Estimated by a model fitted to DFT

With ML-predicted hybrid DFT (HSE06), we obtain for the complex formed by a Ca atom occupying a Mg lattice site and a missing Mg atom in rock-salt magnesia (remark: shallow levels aren't counted) a (+1/0) CTL above the VBM of 0.37 eV.